orthorhombic ordered Cs0.25K0.75Cl (space group Cmmm, #65) by ML-r2SCAN+rVV10 => cohesive energy 3.38 eV/atom